Within ML-r²SCAN, Zn14Ag8BRh7S30 [I-4] is found to have a volume of 19.2 Å³ per atom.
Within ML-r2SCAN+rVV10, Sr5In2P4 [Cmce] is found to have a Poisson ratio of 0.241.